Task: estimate the ML-r2SCAN+rVV10 result for Cs2MgSiS4 (space group Fddd).
Answer: rigidity modulus 7.4 GPa

Task: estimate the ML-r2SCAN+rVV10 result for a neutral N vacancy in Zr2TiN (space group R-3m) (N-rich).
Answer: energy of formation 4.46 eV

Task: estimate the ML-r2SCAN+rVV10 result for Rb2UNp2S6 (space group Cm).
Answer: electron effective mass 2.63 m0

Q: What does ML-HSE06+SOC give for the Hg0.25Zn0.75Se0.9375Te0.0625/AlSb0.8125As0.1875 interface on a (001) InP substrate (remark: this method failed a lab check)?
A: The band offset VBM(Hg0.25Zn0.75Se0.9375Te0.0625) − VBM(AlAs0.1875Sb0.8125) is -0.88 eV.

Q: What does ML-r2SCAN give for Cu4CdAs2 (space group P2_1/m)?
A: The predicted E_gap is 0.00 eV.

Q: What does ML-r2SCAN+rVV10 give for BeBi2S4 (space group R-3m)?
A: The rigidity modulus is 18.2 GPa.

Q: What does ML-r2SCAN give for Ca3SiO5 (space group I4/mcm) (T = 300 K)?
A: The lattice thermal conductivity without isotope scattering is 2.75 W/(m·K).

Task: estimate the ML-r2SCAN on a learned potential's paths result for C diffusing interstitially in BaCO3 (space group R3m) (ion charge: 1, path: the easiest).
Answer: migration energy 0.52 eV